Estimated by a model fitted to DFT

{"compound": "Ti3SiC2 (0001) on an IrO2 (100) substrate", "method": "ML-predicted r2SCAN+rVV10", "work of separation [J m⁻²]": 5.8}
{"compound": "SmRh (110) on a RbDyO2 (0001) substrate", "method": "ML-predicted r2SCAN+rVV10", "remark": "this method failed a lab check: work of separation", "work of separation [J m⁻²]": 0.3}
{"compound": "Be (0001) on NiSi2 (111)", "method": "ML-predicted r2SCAN+rVV10", "remark": "this method has passed no lab check, and failed one on pairs that react", "work of separation [J m⁻²]": 2.1}
{"compound": "tetragonal MoO2 (001) on a Lu2Ti2O7 (100) substrate", "method": "ML-predicted r2SCAN+rVV10", "remark": "this method failed a lab check: work of separation", "work of separation [J m⁻²]": 1.9}
{"compound": "Pm-3m YPd3(110) on Pm-3m TbHg(100)", "method": "ML-predicted r2SCAN+rVV10", "work of separation [J m⁻²]": 3.5}
{"compound": "Cu2SiSe3 (010) on a Mg2Ge (110) substrate", "method": "ML-predicted r2SCAN+rVV10", "work of separation [J m⁻²]": 1}
{"compound": "AgBr (100) on a RuSe2 (100) substrate", "method": "ML-predicted r2SCAN+rVV10", "work of separation [J m⁻²]": 1}
{"compound": "Pnma Ca2GeO4(010) on P63mc ZnO(11-20)", "method": "ML-predicted r2SCAN+rVV10", "work of separation [J m⁻²]": 1.2}
{"compound": "MgO (100) on a P (010) substrate", "method": "ML-predicted r2SCAN+rVV10", "work of separation [J m⁻²]": 0.4}
{"compound": "TaB (111) on an Ag2ZnSiO4 (010) substrate", "method": "ML-predicted r2SCAN+rVV10", "remark": "this method failed a lab check: work of separation", "work of separation [J m⁻²]": 2.8}
{"compound": "Fm-3m PbSe(110) on F-43m NbRuSb(110)", "method": "ML-predicted r2SCAN+rVV10", "work of separation [J m⁻²]": 2}
{"compound": "ErMg (110) on a Ba3GeO (010) substrate", "method": "ML-predicted r2SCAN+rVV10", "remark": "this method failed a lab check: work of separation", "work of separation [J m⁻²]": 1.2}
{"compound": "ScAlCO (10-11) on a PtP2 (100) substrate", "method": "ML-predicted r2SCAN+rVV10", "work of separation [J m⁻²]": 1.9}
{"compound": "RuSb2 (010) on a BP (110) substrate", "method": "ML-predicted r2SCAN+rVV10", "work of separation [J m⁻²]": 1.4}
{"compound": "TaB2 (10-11) on a Be (0001) substrate", "method": "ML-predicted r2SCAN+rVV10", "work of separation [J m⁻²]": 2.6}
{"compound": "Gd3NbO7 (010) on a CaWO4 (001) substrate", "method": "ML-predicted r2SCAN+rVV10", "work of separation [J m⁻²]": 1.1}